Machine-learning estimates, not calculations

ML-predicted r2SCAN+rVV10 run on silicon(111) with a ScPd3(100) overlayer (remark: this method failed a lab check: work of separation) finished: interfacial work of separation = 3.4 J/m^2
ML-predicted r2SCAN+rVV10 run on silver oxide (100) with a potassium chloride (100) overlayer finished: interfacial work of separation = 0.6 J/m^2
ML-predicted r2SCAN+rVV10 run on rhodium(111) on top of palladium monosilicide (111) (MnP structure) (remark: this method has passed no lab check, and failed one on pairs that react) finished: interfacial work of separation = 4 J/m^2
ML-predicted r2SCAN+rVV10 run on neodymium oxyselenide (01-11) with an iridium(110) overlayer (remark: this method failed a lab check: work of separation) finished: interfacial work of separation = 2 J/m^2
ML-predicted r2SCAN+rVV10 run on palladium(100) with a titanium diselenide (0001) overlayer finished: interfacial work of separation = 1.7 J/m^2
ML-predicted r2SCAN+rVV10 run on magnesium oxide (100) with a lanthanum oxyfluoride (001) overlayer finished: interfacial work of separation = 0.9 J/m^2
ML-predicted r2SCAN+rVV10 run on Be(0001) on MgTiO3(0001) (ilmenite structure) (remark: this method failed a lab check: a work of adhesion's change between two substrates) finished: interfacial work of separation = 0.6 J/m^2
ML-predicted r2SCAN+rVV10 run on scandium trialuminide (110) with a hafnium(10-11) overlayer finished: interfacial work of separation = 3.4 J/m^2
ML-predicted r2SCAN+rVV10 run on barium hydride chloride (101) with a tetragonal yttrium disilicide (001) overlayer (remark: this method failed a lab check: work of separation) finished: interfacial work of separation = 0.5 J/m^2
ML-predicted r2SCAN+rVV10 run on cadmium(0001) on top of yttrium tantalate (010) (M′-fergusonite structure) (remark: this method failed a lab check: a work of adhesion's change between two substrates) finished: interfacial work of separation = 0.5 J/m^2
ML-predicted r2SCAN+rVV10 run on P6/mmm HfB2(11-20) on C2/m TaAs2(20-1) finished: interfacial work of separation = 2.6 J/m^2
ML-predicted r2SCAN+rVV10 run on bismuth oxyselenide (101) with a tantalum iridium telluride (001) overlayer (remark: this method failed a lab check: work of separation) finished: interfacial work of separation = 0.4 J/m^2
ML-predicted r2SCAN+rVV10 run on P63/mmc Ru2B3(10-12) on Pm-3m MgPd(100) finished: interfacial work of separation = 3.3 J/m^2
ML-predicted r2SCAN+rVV10 run on Cmmm BiTi8O7(010) on Immm Ti3B4(001) finished: interfacial work of separation = 2.9 J/m^2
ML-predicted r2SCAN+rVV10 run on titanium cobalt antimonide (110) with a NbRu(110) overlayer (remark: this method failed a lab check: work of separation) finished: interfacial work of separation = 3.9 J/m^2
ML-predicted r2SCAN+rVV10 run on palladium(001) on top of Ta-terminated tantalum nitride (0001) (tungsten carbide structure) (remark: this method has passed no lab check, and failed one on pairs that react) finished: interfacial work of separation = 5.9 J/m^2
ML-predicted r2SCAN+rVV10 run on titanium disilicide (001) (Fddd) with a LaCu2(0001) overlayer finished: interfacial work of separation = 3.1 J/m^2
ML-predicted r2SCAN+rVV10 run on ScPt(110) with a lanthanum tristannide (100) overlayer finished: interfacial work of separation = 1.9 J/m^2
ML-predicted r2SCAN+rVV10 run on Cu3Au(111) on top of rhodium silicide (001) (FeSi structure) (remark: this method has passed no lab check, and failed one on pairs that react) finished: interfacial work of separation = 2.7 J/m^2
ML-predicted r2SCAN+rVV10 run on lanthanum gallate (110) with a CuAu3(111) overlayer (remark: this method failed a lab check: work of separation) finished: interfacial work of separation = 0.8 J/m^2
ML-predicted r2SCAN+rVV10 run on P4/mmm NbRu(101) on Pnma CaSnO3(010) (remark: this method failed a lab check: work of separation) finished: interfacial work of separation = 3.4 J/m^2
ML-predicted r2SCAN+rVV10 run on rubidium hexachloroplatinate (111) with a strontium hydride (100) overlayer finished: interfacial work of separation = 0.6 J/m^2
ML-predicted r2SCAN+rVV10 run on Zr3O(10-11) with a tin(101) overlayer finished: interfacial work of separation = 2.7 J/m^2
ML-predicted r2SCAN+rVV10 run on RbLuSe2(10-14) with a lithium hexafluorozirconate (10-10) overlayer finished: interfacial work of separation = 0.3 J/m^2